Within ML-r²SCAN, Er3MgOs2 [Pnma, No. 62] is found to have an interband part of Im ε(ω) at a photon energy of 2 eV of 23.